Estimated by a model fitted to DFT

1. Au(001) on ZnAl2O4(001) (spinel structure): ML-estimated r2SCAN+rVV10 (remark: this method failed a lab check: a work of adhesion's change between two substrates) work of separation 0.8 J m⁻²